Estimates from a network trained on simulations for possibly hypothetical materials

| Compound | Method | Remark | Work of separation [J m⁻²] |
|---|---|---|---|
| WN(10-10) (P-6m2) deposited on MgCN2(01-12) (R-3m) | ML-r²SCAN+rVV10 | this method failed a lab check | 0.8 |
| CaB2O4(101) (Pbcn) deposited on SrHBr(001) (P4/nmm) | ML-r²SCAN+rVV10 | this method failed a lab check | 0.3 |
| ZrSiO4(100) (I41/amd) deposited on TaN(100) (Fm-3m) | ML-r²SCAN+rVV10 | this method failed a lab check | 1.6 |
| ZnCO3(10-14) (R-3c) deposited on BP(110) (F-43m), lattice match 3 | ML-r²SCAN+rVV10 | this method failed a lab check | 1.0 |
| RbCl(110) (Fm-3m) deposited on Rb2O(110) (Fm-3m), lattice match 4 | ML-r²SCAN+rVV10 | this method failed a lab check | 0.4 |
| Immm CsO(011) on P-4m2 InGaAs2(100) [zincblende (110)] | ML-r²SCAN+rVV10 | this method failed a lab check | 0.3 |
| MgAg(100) (Pm-3m) deposited on ZrSe3(001) (P21/m) | ML-r²SCAN+rVV10 | this method failed a lab check | 1.4 |
| TbZn(100) (Pm-3m) deposited on W(110) (Im-3m) | ML-r²SCAN+rVV10 | this method failed a lab check | 3.8 |